ML-r2SCAN predicts that Cu2MgSiS4 (Pmn21) has an effective electron mass in the c direction of 0.3 m_e.
ML-r2SCAN predicts that CaHfWO<sub>6</sub> (#60) has an estimated band gap volume deformation potential of -1.1 eV.
ML-r2SCAN shifted to the HSE06 gap gives Ga2Ti3O9 (P21) a 589 nm absorption coefficient due to k-conserving transitions of 0 per μm.
ML-r2SCAN predicts that Sr<sub>2</sub>RuPdN (#123) has a R(633 nm) of 59 %.